# Properties predicted by machine learning

| formula | space group | functional | wavelength (dip in reflectance) [nm] |
|---|---|---|---|
| BiTi3Sb2 | Cmcm, no. 63 | ML-DFT (r2SCAN) | 491 |
| Y4P3Se | I4/mmm, no. 139 | ML-DFT (r2SCAN) | 613 |
| YSbH9PdRh3 | I41md | ML-r2SCAN+rVV10 | 536 |
| CoSbAl | Pnnm, no. 58 | ML-DFT (r2SCAN) | 523 |
| PdSi4 | P21/c | ML-r2SCAN+rVV10 | 620 |
| Zn4Cu2Ba | P42/mnm, no. 136 | ML-DFT (r2SCAN) | 552 |
| GaZnRhIr | F-43m, no. 216 | ML-DFT (r2SCAN) | 599 |
| Mg5YCa4 | P4/mmm, no. 123 | ML-DFT (r2SCAN) | 548 |
| GaRh2Mg | Fm-3m, no. 225 | ML-DFT (r2SCAN) | 566 |
| AuCu3Ba2Sb4 | P-4m2, no. 115 | ML-DFT (r2SCAN) | 710 |
| Zn5Ir2Si | Immm, no. 71 | ML-DFT (r2SCAN) | 477 |
| Sn3InNbTi12Pu2 | R3m, no. 160 | ML-DFT (r2SCAN) | 483 |
| Al4AuPd | I41/amd, no. 141 | ML-DFT (r2SCAN) | 500 |
| Al3CoNb3Si2 | P-62m, no. 189 | ML-DFT (r2SCAN) | 457 |
| Ru5Co3Fe2Ti5Sc5 | P-6m2, no. 187 | ML-DFT (r2SCAN) | 511 |
| Nb7SrSbTe3S10 | Cmcm, no. 63 | ML-r2SCAN+rVV10 | 541 |